At the ML-r2SCAN with HSE06 band edges level, Ag3Sb on c-BN(110) (remark: this method failed a lab check) shows an electron barrier of 2.23 eV.

At the ML-r2SCAN with HSE06 band edges level, the YAu/AlP(001) interface (remark: this method failed a lab check) shows an electron barrier of 0.22 eV.

According to ML-r2SCAN with HSE06 band edges, AuGa2 on GaN(10-10) (remark: this method failed a lab check) has an electron barrier of 1.01 eV.

According to ML-r2SCAN with HSE06 band edges, the RuGa/β-Ga<sub>2</sub>O<sub>3</sub>(010) interface (remark: this method failed a lab check) has an electron barrier of 0.69 eV.

According to ML-r2SCAN with HSE06 band edges, the Ti<sub>3</sub>Ir/SiGe(001) interface (remark: this method failed a lab check) has an electron barrier of 0.48 eV.

At the ML-r2SCAN with HSE06 band edges level, the PdAs<sub>2</sub>/Si(001) interface (remark: this method failed a lab check) shows an electron barrier of 0.60 eV.

At the ML-r2SCAN with HSE06 band edges level, the Ti<sub>3</sub>Cu<sub>4</sub>/c-BN(001) interface (remark: this method failed a lab check) shows an electron barrier of 3.10 eV.

At the ML-r2SCAN with HSE06 band edges level, the Sn/SiGe(110) interface (remark: this method failed a lab check) shows an electron barrier of 0.78 eV.

According to ML-r2SCAN with HSE06 band edges, the ScPd<sub>2</sub>Ga/InAlAs<sub>2</sub>(110) interface (remark: this method failed a lab check) has an electron barrier of 0.38 eV.

According to ML-r2SCAN with HSE06 band edges, RhTe on AlN(0001) (remark: this method failed a lab check) has an electron barrier of 1.82 eV.

At the ML-r2SCAN with HSE06 band edges level, PtSn2 on Si(111), with segregated N (remark: this method failed a lab check) shows an electron barrier of 0.71 eV.

According to ML-r2SCAN with HSE06 band edges, the Ti/4H-SiC(0001) interface (remark: this method failed a lab check) has an electron barrier of 1.22 eV.

At the ML-r2SCAN with HSE06 band edges level, the PtSn<sub>2</sub>/CdSe(0001) interface (remark: this method failed a lab check) shows an electron barrier of -0.02 eV.

According to ML-r2SCAN with HSE06 band edges, the TiB/ZnO(10-10) interface (remark: this method failed a lab check) has an electron barrier of -0.16 eV.

At the ML-r2SCAN with HSE06 band edges level, RhBi2 on 3C-SiC(001) (remark: this method failed a lab check) shows an electron barrier of 0.74 eV.

At the ML-r2SCAN with HSE06 band edges level, RhTe2 on InGaAs2(110) (remark: this method failed a lab check) shows an electron barrier of 0.09 eV.